Machine-learning estimates for real and hypothetical materials (not simulated directly):

Compound & Theory & Remark & Electron Schottky barrier [eV] \\
\hline
HfN/H-terminated diamond(100) & ML-r2SCAN with HSE06 band edges & this method failed a lab check & 4.39 \\